Within ML-r2SCAN+rVV10 with HSE06 band edges, cubic ZnSe(110) with a tetragonal Y2BiO2(103) overlayer, coincidence cell 2 (remark: this method failed a lab check) is found to have an n-type barrier height of 0.8 eV.
Within ML-r2SCAN+rVV10 with HSE06 band edges, orthorhombic Si2N2O(100) with a fcc Ni(111) overlayer (remark: this method failed a lab check) is found to have an n-type barrier height of 4.1 eV.
Within ML-r2SCAN+rVV10 with HSE06 band edges, monoclinic YNbO4(010) with a β-Mo2N(001) overlayer (remark: this method failed a lab check) is found to have an n-type barrier height of 0.7 eV.
R-3m Bi(01-12) on Pmn21 Ag3PS4(010) was studied in ML-r2SCAN+rVV10 with HSE06 band edges (remark: this method failed a lab check), where its n-type barrier height equals 0.9 eV.
hexagonal BaAgP(10-10) with a trigonal Ag2F(10-10) overlayer was studied in ML-r2SCAN+rVV10 with HSE06 band edges (remark: this method failed a lab check), where its n-type barrier height equals 0.9 eV.
tetragonal AgTaF6(102) with a hexagonal Ta4AlC3(0001) overlayer was studied in ML-r2SCAN+rVV10 with HSE06 band edges (remark: this method failed a lab check), where its n-type barrier height equals 2.2 eV.
I4/m Ti5Se4(110) on P4mm PbTiO3(100) was studied in ML-r2SCAN+rVV10 with HSE06 band edges (remark: this method failed a lab check), where its n-type barrier height equals 0.3 eV.
orthorhombic MoO3(100) with a TiSi2(111) (Fddd) overlayer was studied in ML-r2SCAN+rVV10 with HSE06 band edges (remark: this method failed a lab check), where its n-type barrier height equals 0.2 eV.
Within ML-r2SCAN+rVV10 with HSE06 band edges, monoclinic Nb2O5(100) with a cubic RuAl(100) overlayer (remark: this method failed a lab check) is found to have an n-type barrier height of 0.6 eV.
cubic ZnS(100) with a tetragonal TiAlN2(001) [rock salt (100)] overlayer was studied in ML-r2SCAN+rVV10 with HSE06 band edges (remark: this method failed a lab check), where its n-type barrier height equals 0.6 eV.
Within ML-r2SCAN+rVV10 with HSE06 band edges, Pm-3m FeCo(110) on I4/mmm La2O2Te(103), fit 4 (remark: this method failed a lab check) is found to have an n-type barrier height of 1.3 eV.
Within ML-r2SCAN+rVV10 with HSE06 band edges, R-3m Ti5Al2C3(0001) on I4mm Pb2ZrTiO6(110) [perovskite (100)] (remark: this method failed a lab check) is found to have an n-type barrier height of 0.3 eV.
Within ML-r2SCAN+rVV10 with HSE06 band edges, rhombohedral SrCN2(01-12) with a monoclinic Pt6Si5(001) overlayer (remark: this method failed a lab check) is found to have an n-type barrier height of 1.8 eV.
palmierite-type Ba3P2O8(0001) with a cubic TiN(100) overlayer was studied in ML-r2SCAN+rVV10 with HSE06 band edges (remark: this method failed a lab check), where its n-type barrier height equals 2.9 eV.
Within ML-r2SCAN+rVV10 with HSE06 band edges, wurtz-kesterite Ag2ZnSiS4(010) with an orthorhombic Ni3B(011) overlayer (remark: this method failed a lab check) is found to have an n-type barrier height of 1.5 eV.
Within ML-r2SCAN+rVV10 with HSE06 band edges, γ-AgI(110) with a cubic HfN(100) overlayer (remark: this method failed a lab check) is found to have an n-type barrier height of 0.4 eV.